At the ML-DFT-r2SCAN level, Fr3AlH6 [Fm-3m] shows a predicted band gap E$_{g}$ of 2.63 eV.
According to ML-DFT-r2SCAN, the (103) surface of Ta3V [Immm] has a WF of 3.99 eV.
According to ML-DFT-r2SCAN, FeZr$_{2}$B$_{6}$ [P$\bar{1}$] has a predicted band gap E$_{g}$ of 0.00 eV.
According to ML-DFT-HSE06, C7H13NO4 [P-1] has a static dielectric constant ε$_{0}$ of 3.98.
At the ML-DFT-HSE06 level, Sn12Si4O31S [Fmm2] shows a predicted band gap E$_{g}$ of 2.40 eV.
According to ML-r2SCAN+U, ScSnI$_{2}$ [P2/c] has an intraband plasma frequency of 2.73 eV.
At the ML-r2SCAN+rVV10 with HSE06 band edges level, the cubic RuAl(100)/BPS$_{4}$(100) [I$\bar{4}$] interface (remark: this method failed a lab check) shows an n-type Schottky barrier height of 1.66 eV.
At the ML-r2SCAN on a learned potential's paths level, migration of the thallium vacancy in Tl$_{3}$W$_{2}$Ti$_{4}$C$_{3}$ [C2/c] (path: the easiest) shows an activation energy for migration of 0.71 eV.